Predictions of a model fitted to DFT for known or invented materials (not first-principles results).

Calculations on CaPdCuAl5 [Imm2] with ML-r²SCAN (remark: probably metallic, and in good metals electrons carry most of the heat) yield a lower limit of lattice thermal conductivity of 1.12 W/mK.